Estimated by a model fitted to DFT

compound  method  remark  W<sub>sep</sub> [J/m²]
film of Ag (001) on InTaO<sub>4</sub> (−111) (wolframite type)  surrogate r2SCAN+rVV10  this method failed a lab check: a work of adhesion's change between two substrates  0.82
BaAgP (0001)/Te<sub>2</sub>O<sub>5</sub> (100)  surrogate r2SCAN+rVV10  -  2.26
A15 W (100)/Re (0001)  surrogate r2SCAN+rVV10  -  5.92
Pd<sub>3</sub>Sn (111)/Ge (110)  surrogate r2SCAN+rVV10  this method failed a lab check: work of separation  2.17